Estimates from a network trained on simulations for possibly hypothetical materials (not calculations)

crystal & symmetry & method & valence-band hole effective mass [m0] \\
\hline
TiFe4Si3 & P4/mmm & ML-r2SCAN & 0.54 \\
LaCaLiTeO6 & No. 2 & ML-r2SCAN & 4.4 \\
Rb3MnNO3Cl4 & No. 62 & ML-r2SCAN+U & 20.8 \\
Hf2B2O7 & No. 12 & ML-r2SCAN & 2.25 \\
Ba6N3F2Cl & No. 164 & ML-r2SCAN+rVV10 & 3.5 \\
α-UO4H2 & - & ML-r2SCAN+rVV10 & 2.43 \\
Ga4InZn3Cd2As5S5 & No. 6 & ML-r2SCAN & 0.35 \\
C10H20N3TaO2 & No. 2 & ML-r2SCAN+rVV10 & 9.8 \\
W7GaSc14N29 & No. 70 & ML-r2SCAN & 1.28 \\
GaRb3F6 & No. 225 & ML-r2SCAN+rVV10 & 11.5 \\
YGeO6As & No. 11 & ML-r2SCAN & 4.0 \\
InZn2CuS4 & No. 121 & ML-r2SCAN & 1.14 \\